Compound, Functional, Remark, Result
TiAl(101) on NaTaO3(120) (orthorhombic perovskite structure), ML-r²SCAN+rVV10 with HSE06 band edges, -, φBn -0.10 eV
amorphous Sn8Te78Ga14, ML-r²SCAN+rVV10, a learned potential made the glass, E 22.5 GPa